lithium lanthanum rhodium oxide (LiLa$_4$RhO$_8$) in Cmmm, #65 by ML-r²SCAN shifted to the HSE06 gap -> photon energy at which the direct absorption coefficient reaches 10 μm⁻¹ 3.6 eV
V$_2$MoO$_8$(010) [Cmm2] covered by GaF$_3$(10$\bar{1}$4) [R$\bar{3}$c] by ML-r²SCAN+rVV10 -> interfacial dipole shift 1.8 eV
Mg2Al3Co in P63/mmc by ML-DFT-r2SCAN -> J$_s$ 0.03 T
La$_2$Pd$_6$Ag intermetallic in C2/m, #12 by ML-DFT-r2SCAN -> Im ε$_{inter}$ at ħω = 0.75 eV 32
nickel rhodium germanide (NiRh$_3$Ge$_4$) in Cm, #8 by ML-DFT-r2SCAN -> Im ε$_{inter}$ at ħω = 1.25 eV 21
P$_3$SeTe$_4$Y$_8$ in R$\bar{3}$m, #166 by ML-r²SCAN+rVV10 -> resistivity–mean free path product along the best axis 22 ×10⁻¹⁶ Ω m²
AcCl$_5$Fr$_4$I$_3$Na in Immm, #71 by ML-r²SCAN+rVV10 shifted to the HSE06 gap -> static index of refraction (electronic only) 1.7
magnesium mercury telluride (Mg$_2$HgTe$_3$) in Fdd2, #43 by ML-r²SCAN shifted to the HSE06 gap -> ideal solar cell efficiency η (thickness L = 0.5 μm, direct absorption) 21 %